Machine-learning estimates, not calculations

tetragonal Ir$_{3}$Si(101) on cubic AlP(110)
functional: ML-r2SCAN+rVV10
remark: this method failed a lab check: work of separation
work of separation: 2.8 J/m2

Pm-3m PdCu3(100) on Fm-3m Cs2TeBr6(100)
functional: ML-r2SCAN+rVV10
remark: this method failed a lab check: work of separation
work of separation: 0.36 J/m2

orthorhombic RuB$_{2}$(110) on ReO3-type ScF$_{3}$(110)
functional: ML-r2SCAN+rVV10
remark: this method failed a lab check: work of separation
work of separation: 0.98 J/m2

α-Bi$_{2}$Ti$_{4}$O$_{11}$(20$\bar{1}$) on trigonal Pr$_{2}$O$_{3}$(0001)
functional: ML-r2SCAN+rVV10
work of separation: 1.05 J/m2